Compound, Space group, Case, Method, Remark, Result
PrN(100) (Fm-3m)/CuInSe2(110) (I-42d) heterostructure, -, -, ML-r2SCAN+rVV10 with HSE06 band edges, 4f levels left out, valence offset (film less substrate) -0.05 eV
Pt3Ca in contact with Al2O3, -, -, ML-r2SCAN, a learned potential made the glass; this method failed a lab check, effective work function 3.94 eV
Mn5Sn15Sb8O40, P-1, -, ML-r2SCAN, -, shear modulus 22.4 GPa
Ni2RhSn(21-30) surface, P6_3/mmc, -, ML-r2SCAN, -, surface energy 1.65 J/m2
Y3ScCr2S8, P-1, -, ML-r2SCAN, -, mean electron effective mass 1.34 m_e
CsBeSb, I4/mmm, -, ML-r2SCAN+rVV10, -, hole mass 0.54 m_e
SrSO4, Cmcm, Na substitutional on Sr (Na(Sr)), ML-HSE06, further charges may be stable, transition level above valence band (0/-1) 0.65 eV
amorphous Si0.46Hf0.45P0.09O2.045, -, -, ML-r2SCAN with HSE06's shift, a learned potential made the glass; this method failed a lab check, predicted Tauc gap 6.11 eV
Ba2(BO3)Br, P-3m1, -, ML-r2SCAN, -, electronic permittivity 3.04
Fr4Li2Be3F12, Pna2_1, -, ML-r2SCAN, -, static dielectric constant 7.2
Mn17S18(0001) surface, R-3m, -, ML-r2SCAN, -, surface energy 0.42 J/m2
SrIn3P4O12, R-3m, -, ML-r2SCAN+U, -, bulk modulus 50.7 GPa
ordered Mg0.375Zn0.375Cd0.25S, P2_1/c, -, ML-r2SCAN, -, electronic permittivity by r2SCAN 4.68
KSiON, Ima2, (110) surface, ML-r2SCAN, -, ionization energy 2.78 eV
Ca2Nb2O7, P-1, "Ca vacancy (V(Ca)) diffusion, ion charge: 2, path: the easiest", ML-r2SCAN on a learned potential's paths, -, migration barrier 1.35 eV
Ba7Ca2Mn3Sb2O20, R-3m, -, ML-r2SCAN+U, -, shear modulus 58 GPa
"In0.0625Al0.9375As0.0625P0.9375/AlAs0.3125P0.1875Sb0.5 heterojunction, strained to GaAs (001)", -, -, ML-HSE06 with spin–orbit coupling, this method failed a lab check, hole barrier from the first layer into the second -1.04 eV
"PbSnO3/CaSnO3 heterojunction, strained to Ba0.5Ca0.5TiO3 (001)", -, -, an ML model of a dielectric-dependent hybrid with spin–orbit coupling, this method failed a lab check, electron barrier from the first layer into the second 0.59 eV
CoC4N2H4Cl2, P-1, -, ML-r2SCAN+rVV10, -, mean electron effective mass 7.8 m_e
CuNiCo4S8, F-43m, -, ML-r2SCAN, -, plasma frequency 1.92 eV
Sm2CuO4, P2_1/c, -, ML-HSE06, -, electronic permittivity 4.39
Y2As2S7, P21, -, ML-HSE06, -, predicted band gap 2.42 eV
LiAgGe, P21/m, (102) surface, ML-RPBE, -, adsorption energy of H by RPBE 0.05 eV
AlGaN2(000-1)/PtSn4 interface, -, -, ML-r2SCAN, -, interface energy 1.81 J/m²
CuPd(110) coating on zircon-structured ScPO4(100), -, -, ML-r2SCAN+rVV10, this method failed a lab check, work of separation 0.75 J/m²
RaLaMgNbO6, Pc, -, ML-r2SCAN, -, electronic permittivity 4.52
amorphous Ti40Ni60, -, -, ML-r2SCAN, a learned potential made the glass; the modulus is about 15% above a fully relaxed glass's, Young's modulus 119 GPa
Co7Pt2B, Cmcm, -, ML-r2SCAN, -, bulk modulus 214 GPa
"Ge0.1875Si0.8125/Si heterojunction, strained to Ge (001)", -, -, ML-HSE06 with spin–orbit coupling, this method failed a lab check, electron barrier from the first layer into the second -0.14 eV
Nb, P6_3/mmc, dilute substitutional O impurity (O(Nb)), ML-r2SCAN+rVV10, -, heat of solution from its element 0.12 eV
CdHfO3·H2O, Amm2, -, ML-r2SCAN, -, static dielectric constant 13.7
"In0.75Ga0.25As0.6875P0.3125/InP heterojunction, strained to InAs0.625P0.375 (001)", -, -, ML-HSE06 with spin–orbit coupling, this method failed a lab check, electron barrier from the first layer into the second 0.30 eV